A fitted model's guesses for possibly hypothetical materials:

At the ML model of a dielectric-dependent hybrid with spin–orbit coupling level, NaTaO3/LaAl0.5Sc0.5O3 on SrTiO3(001) (remark: this method failed a lab check) shows a ΔE$_{v}$ (NaTaO$_{3}$ relative to LaAl$_{0.5}$Sc$_{0.5}$O$_{3}$) of -0.21 eV. According to an ML model of a dielectric-dependent hybrid with spin–orbit coupling, PbTiO3/LaScO3 on KTaO3(001) (remark: this method failed a lab check) has a ΔE$_{v}$ (PbTiO$_{3}$ relative to LaScO$_{3}$) of 1.05 eV. According to an ML model of a dielectric-dependent hybrid with spin–orbit coupling, the interface of PbSnO$_{3}$ with KTaO$_{3}$, coherently strained to (001)-oriented LaInO$_{3}$ (remark: this method failed a lab check) has a ΔE$_{v}$ (PbSnO$_{3}$ relative to KTaO$_{3}$) of 0.36 eV. At the ML model of a dielectric-dependent hybrid with spin–orbit coupling level, the interface of LaInO$_{3}$ with Ba$_{0.5}$Sr$_{0.5}$HfO$_{3}$, coherently strained to (001)-oriented YInO$_{3}$ (remark: this method failed a lab check) shows a ΔE$_{v}$ (LaInO$_{3}$ relative to Ba$_{0.5}$Sr$_{0.5}$HfO$_{3}$) of 0.67 eV.